ML estimates for possibly hypothetical materials (not simulated directly):

Calculations on Al₃Pd₄Ca (P4/mmm) with ML-DFT-r2SCAN yield a plasma energy of 6.0 eV.

With ML-DFT-r2SCAN, we obtain for IrNi₂W (Pmmn) a plasma energy of 3.7 eV.

Calculations on amorphous Zr80Te16Ge4 oxide with ML-r²SCAN with HSE06's shift (remark: a learned potential made the glass; this method failed a lab check) yield an estimated Tauc-plot optical bandgap of 4.4 eV.

With ML-DFT-r2SCAN, we obtain for β-BaB₄O₇ an electron effective mass of 1.9 m_e.

With ML-r²SCAN+rVV10 with HSE06 band edges, we obtain for monolayer BiOBr on V(100) (remark: this method failed a lab check) an n-type Schottky barrier of -0.7 eV.

With ML-DFT-r2SCAN, we obtain for Hf₂Nd₂O₇ pyrochlore (at 300 kelvin) a κ_lat without phonon-isotope scattering of 2.0 W/m-K.

With ML-DFT-r2SCAN, we obtain for Sc2PdSn (Fm-3m) a shear modulus of elasticity of 27 GPa.

Calculations on Fm-3m K2Se(111) on P-3m1 Ho2O2Se(0001) with ML-r²SCAN+rVV10 (remark: this method failed a lab check) yield a work of interfacial separation of 0.3 J/m².

Calculations on B₂OF₄(0001) (R3̄m) with ML-r²SCAN+rVV10 yield a γ_surf of 0.1 J/m².

With ML-DFT-r2SCAN, we obtain for the Pt₅Ga₃/AlN(0001̄) metal-semiconductor junction an interfacial energy of 1.6 J/m².

Calculations on Te₂PtO₄(100) (P4/ncc) with ML-DFT-r2SCAN yield an ionization energy of 4.8 eV.

Calculations on a PbSnO₃/YInO₃ heterostructure, pseudomorphic on SrHfO₃(001) with an ML model of a dielectric-dependent hybrid with spin–orbit coupling (remark: this method failed a lab check) yield a valence band offset (first layer relative to the second layer) of 0.5 eV.